Estimates, from a fitted model

For each compound: ML-estimated energy gap [electron volts]; ML-estimated thermal conductivity [W/(m K)]; ML-estimated formation enthalpy [eV per atom]; ML-estimated mean atomic volume [Å³]; ML-estimated shear modulus [GPa]
Ti$_2$CrCuSF$_7$ = 2.15, 1.52, -2.80, 13.46, 31
Gd$_{1.7}$Nd$_{0.3}$CdSe$_4$ = 1.89, 1.34, -1.69, 27.8, 21
KSi$_3$P$_3$ = 2.02, 6.0, -0.44, 22.9, 22
trigonal AlCuF$_6$K (P$\bar{3}$1c) = 4.38, 2.32, -3.08, 13.12, 28
hexagonal Fe$_2$BP$_{2.1}$As$_{0.9}$O$_{12}$ (P6$_3$/m) = 3.25, 4.59, -2.11, 11.56, 45
MnS2O4 = 4.26, 2.68, -1.53, 14.33, 22
Tl1.6K0.4O = 1.55, 1.25, -0.82, 22.9, 11
tetragonal EuSi$_2$IrO$_4$ (P4/mmm) = 2.03, 3.64, -2.63, 13.51, 60
Zn$_{0.2}$Cd$_{1.8}$In$_3$Cu$_3$S$_8$ = 1.65, 2.77, -0.65, 22.1, 23
NaEr0.02Yb0.98As2S6 = 1.68, 1.08, -0.86, 22.9, 15
Gd$_4$Si(SeO)$_4$ = 1.99, 1.54, -2.82, 18.85, 41
Sn$_{0.94}$Ge$_{0.06}$Se$_2$ = 1.21, 3.41, -0.41, 26.1, 18
KBiBV$_2$HO$_9$ = 2.61, 1.33, -2.13, 13.21, 24
Cu$_{1.96}$S$_{0.2}$Se$_{0.8}$ = 1.39, 0.85, -0.20, 16.12, 18
SrLiF$_3$ = 11.03, 3.51, -3.83, 11.68, 47
C$_{0.2}$N$_{0.8}$ = 4.62, 6.6, 0.64, 12.50, 7.2
ZnAsS = 1.61, 3.96, -0.55, 20.8, 29
La$_{20}$Ir$_{12}$Cl$_4$O$_{63}$ = 0.59, 1.92, -2.45, 14.00, 43
Mg$_{0.2042}$Mn$_{0.0108}$Fe$_{0.762}$O = 1.76, 5.7, -1.83, 10.04, 62
Ba$_6$Al$_4$B$_{14}$S$_{33}$ = 3.43, 1.40, -1.14, 20.9, 18
K$_2$AgBiBr$_{4.8}$Te$_{1.2}$ = 1.79, 0.362, -1.04, 34.3, 8
Rb$_2$MnLi$_2$S$_4$ = 1.63, 1.33, -1.25, 24.4, 12
Al$_4$Fe$_2$Ge$_5$O$_{18}$ = 3.63, 3.65, -2.40, 13.53, 41
Zn0.75Cd0.25Sb2O6 = 3.33, 15.4, -1.66, 11.44, 90